Output of a DFT surrogate for possibly hypothetical materials:

Crystal, Symmetry, Theory, Predicted bandgap [eV]
Cu2 Ga6 Gd1 Y1, #99, ML-HSE, 0.00
Br2 La1 Lu1 S4 Sb2, #119, ML-HSE, 0.23
Ge3 O8 Pb1, #65, ML-DD-r2SCANH with spin-orbit coupling, 2.85
Ir3 Ni10 O21, #3, ML-HSE, 0.28
Ni1 O4 Si1 Zn1, #63, ML-HSE, 4.58
Ge2 Mn1 Rb6 S8, #2, ML-HSE, 3.31
Be3 O4 Ra3 Te2, #162, ML-HSE06+D3, 2.67
La1 Sb3 Te6, #166, ML-HSE, 0.95
Cl12 Cs1 Hg2 Rb1 Tl2, #9, ML-HSE, 2.95
Ba1 Cd2 Mn1 O5, #71, ML-HSE, 2.16
Mg3PtO2(GaO3)2, C2/m, ML-HSE, 3.75
Al1 Cs2 N5 O15, #152, ML-HSE, 5.10
In1 Te3 Y1, #4, ML-HSE, 1.39
CdBeSe2, Pna21, ML-DD-RSH-CAM with spin-orbit coupling, 3.22
F1 H7 K8 S4 Se3, #6, ML-HSE, 4.00
Cs2BeAlAgF8, P-1, ML-HSE, 5.55
Br1 Cl1 Ge2 H4 K2, #8, ML-HSE, 2.51
Cd1 O6 Pb2 Sr1, #146, ML-HSEsol, 1.60
Al1 P3, #114, ML-GW (G0W0 from r2SCAN), 1.70
KCuMoS4, P21/m, ML-HSE, 1.79
Rb2HgS2, I4/mmm, ML-HSE, 3.17
PaHBr6, P-1, ML-G0W0 with spin-orbit coupling, 4.38
Br1 F1 Zn1, #129, ML-HSE, 4.61
Nb1 Te4, #130, ML-HSE, 0.00
Mg4Si2PN7, C2, ML-HSE, 4.60
Mo1 S16 Ti7, #187, ML-HSE06+D3, 0.00
As2 Bi1 Mn1 Se8, #119, ML-HSE, 0.00
Ca2HgCdS4, I-4, ML-HSE, 2.86
Co2 Mn2 Pd6 Pt3 Ti9, #65, ML-HSE, 0.00
Ga2 O7 Sb2 Sr1, #155, ML-HSE, 4.37
O20 Rb2 S4 Ti1 V2, #6, ML-HSE, 2.94
Co1 In3 N4, #121, ML-evGW0, 0.44